* bilayer AgTe: ML-r2SCAN+rVV10 (remark: this method failed a lab check) interfacial work of separation 0.37 J/m^2
* bilayer SnPS3: ML-r2SCAN+rVV10 (remark: this method failed a lab check) interfacial work of separation 0.24 J/m^2
* bilayer Zn2Au2S5: ML-r2SCAN+rVV10 (remark: this method failed a lab check) interfacial work of separation 0.35 J/m^2
* bilayer WCd2S4: ML-r2SCAN+rVV10 (remark: this method failed a lab check) interfacial work of separation 0.35 J/m^2
* bilayer InGeTe3: ML-r2SCAN+rVV10 (remark: this method failed a lab check) interfacial work of separation 0.26 J/m^2
* bilayer PbSeS: ML-r2SCAN+rVV10 (remark: this method failed a lab check) interfacial work of separation 0.34 J/m^2
* bilayer HfTiTe6: ML-r2SCAN+rVV10 (remark: this method failed a lab check) interfacial work of separation 0.36 J/m^2
* bilayer CuPBr: ML-r2SCAN+rVV10 (remark: this method failed a lab check) interfacial work of separation 0.28 J/m^2
* bilayer Cr3Te4: ML-r2SCAN+rVV10 (remark: this method failed a lab check) interfacial work of separation 0.39 J/m^2
* bilayer Hf5P2Te4: ML-r2SCAN+rVV10 (remark: this method failed a lab check) interfacial work of separation 0.38 J/m^2
* bilayer YPS4: ML-r2SCAN+rVV10 (remark: this method failed a lab check) interfacial work of separation 0.22 J/m^2
* bilayer CaBr2O4: ML-r2SCAN+rVV10 (remark: this method failed a lab check) interfacial work of separation 0.36 J/m^2
* bilayer CuTe2Br: ML-r2SCAN+rVV10 (remark: this method failed a lab check) interfacial work of separation 0.31 J/m^2
* bilayer NbS2Br2 (space group 12): ML-r2SCAN+rVV10 (remark: this method failed a lab check) interfacial work of separation 0.22 J/m^2
* bilayer NbPd2Te3: ML-r2SCAN+rVV10 (remark: this method failed a lab check) interfacial work of separation 0.38 J/m^2
* bilayer VI2: ML-r2SCAN+rVV10 (remark: this method failed a lab check) interfacial work of separation 0.21 J/m^2
* bilayer Nb2CSe2: ML-r2SCAN+rVV10 (remark: this method failed a lab check) interfacial work of separation 0.39 J/m^2
* bilayer NiI2O8: ML-r2SCAN+rVV10 (remark: this method failed a lab check) interfacial work of separation 0.50 J/m^2
* bilayer AgNbAs2Se6: ML-r2SCAN+rVV10 (remark: this method failed a lab check) interfacial work of separation 0.31 J/m^2
* bilayer TaNi2TeSe: ML-r2SCAN+rVV10 (remark: this method failed a lab check) interfacial work of separation 0.37 J/m^2
* bilayer TaPtTe5: ML-r2SCAN+rVV10 (remark: this method failed a lab check) interfacial work of separation 0.35 J/m^2
* bilayer WTeBi: ML-r2SCAN+rVV10 (remark: this method failed a lab check) interfacial work of separation 0.38 J/m^2
* bilayer CrSiTe3: ML-r2SCAN+rVV10 (remark: this method failed a lab check) interfacial work of separation 0.27 J/m^2
* bilayer VNi2S3: ML-r2SCAN+rVV10 (remark: this method failed a lab check) interfacial work of separation 0.37 J/m^2